Approximate values: calculated results with some random noise added.

Entry for the C_O-Y_Hf complex in monoclinic HfO₂: approximate r2SCAN metastable (2+/+) level relative to the valence band maximum = 2.8 eV.
For a system consisting of monolayer W₀.₂₅Mo₀.₇₅Se₂ stacked on monolayer SnS, the approximate r2SCAN+rVV10 with HSE06 band edges CBO (top layer − the bottom layer) is about -0.72 eV.
The (0/-) level relative to the valence band maximum for the Al_Hf-Ta_Hf complex in monoclinic HfO₂ (P2₁/c, #14), according to approximate r2SCAN, is 4.58 eV.
Using approximate r2SCAN+rVV10 with HSE06 band edges, we find that the CBO (top layer − the bottom layer) for ZrSe2 on In2Se3-oct is about 0.37 eV.
Here the band offset shift (In₀.₂₅Ga₀.₇₅N − GaN) for Cd_Ga or Cd_In at the In₀.₂₅Ga₀.₇₅N/GaN(0001) interface (2.85×10¹⁴ cm⁻²) (remark: a nearly equal site gives another shift) is given by approximate r2SCAN as 0.19 eV.
Note that the approximate r2SCAN W_sep (unrelaxed) for the largely disordered Zr₃Ni/a-HfO₂ interface, with 7 interfacial O atoms per nm² (remark: a learned potential made the glass) is 3.52 J/m².
Approximate r2SCAN | the Mg_Sc-Zr_Sc complex in cubic Sc₂O₃ | complex binding energy for Mg_Sc⁻ + Zr_Sc⁺ ⇌ (Mg_Sc-Zr_Sc)⁰ (energy released on pairing) | 0.4 eV
The highest saddle-point energy for solute jumps that approximate HSE06 assigns to the boron–vacancy pair moving on the indium sublattice in InP (triply negative) is about 2.78 eV.
The approximate r2SCAN value of the Q (diffusion) for W migration by the vacancy mechanism in Al (Fm-3m, fcc, on Al's site, paired with a vacancy of Al) is 3.2 eV.
Method: approximate r2SCAN; property: highest saddle-point energy for solute jumps; structure: Si migration by the vacancy mechanism in GaP (F-43m, zinc-blende, on Ga's site, paired with a vacancy of Ga, charge -2); value: about 2.56 eV.
Next is monolayer W₀.₂₅Mo₀.₇₅Se₂ stacked on monolayer WSTe (remark: this method failed a lab check: barrier for holes), where approximate r2SCAN+rVV10 with HSE06 band edges puts the VBO (bottom layer − the top layer) at 1.07 eV.
The approximate dielectric-dependent hybrid + spin-orbit coupling CBO (second layer − the first layer) for a K₀.₅Na₀.₅Nb₀.₅Sb₀.₅O₃/PbTi₀.₅Hf₀.₅O₃ heterostructure grown on K₀.₅Na₀.₅Nb₀.₅Sb₀.₅O₃(001) (remark: this method failed a lab check: barrier for electrons) is -0.19 eV.
Result for the Cl_Se-Va_Zn complex in ZnSe, approximate HSE06 level, metastable (0/-) level's depth below the conduction band minimum: 1.77 eV.
